# Approximate values from a learned model for materials that may not exist

1. SrZr(BO$_{3}$)$_{2}$ [R$\bar{3}$, No. 148]: ML-r2SCAN average lattice thermal conductivity κ$_{L}$ at 300 K without isotope scattering (Boltzmann transport equation, r2SCAN) 4.7 W m-1 K-1
2. γ-Ni$_{2}$SiO$_{4}$, evaluated at temperature T = 300 K: ML-r2SCAN isotopically pure lattice thermal conductivity 31.7 W m-1 K-1
3. La$_{3}$Zn$_{2}$InTe$_{8}$ [Pnma, No. 62], evaluated at temperature T = 300 K: ML-r2SCAN isotopically pure lattice thermal conductivity 0.66 W m-1 K-1
4. TlCoPO4 [P-1], at 300 K: ML-r²SCAN+U isotopically pure lattice thermal conductivity 0.74 W m-1 K-1
5. CsPO$_{3}$ [Pbcm, No. 57]: ML-r2SCAN average lattice thermal conductivity κ$_{L}$ at 300 K without isotope scattering (Boltzmann transport equation, r2SCAN) 0.91 W m-1 K-1
6. SrTa$_{2}$Ti$_{2}$O$_{10}$ [P$\bar{3}$, No. 147], evaluated at temperature T = 300 K: ML-r²SCAN+U isotopically pure lattice thermal conductivity 3.15 W m-1 K-1
7. BaCdF$_{4}$ [C2/c, No. 15], evaluated at temperature T = 300 K: ML-r2SCAN isotopically pure lattice thermal conductivity 1.72 W m-1 K-1
8. HgCoBr$_{4}$ [P$\bar{4}$2c, No. 112], evaluated at temperature T = 300 K: ML-r²SCAN+U+rVV10 isotopically pure lattice thermal conductivity 0.45 W m-1 K-1
9. Hf$_{29}$TiO$_{32}$N$_{18}$ [Cm, No. 8], evaluated at temperature T = 300 K: ML-r2SCAN isotopically pure lattice thermal conductivity 7.3 W m-1 K-1
10. InAl4Sb5 [Imm2]: ML-r²SCAN+rVV10 average lattice thermal conductivity κ$_{L}$ at 300 K without isotope scattering (Boltzmann transport equation, r2SCAN) 19.7 W m-1 K-1
11. YGa2BO6 [C2/c], at 300 K: ML-r2SCAN isotopically pure lattice thermal conductivity 5.6 W m-1 K-1
12. Gd$_{2}$ZrO$_{5}$ [Cmcm, No. 63], evaluated at temperature T = 300 K: ML-r2SCAN isotopically pure lattice thermal conductivity 9.0 W m-1 K-1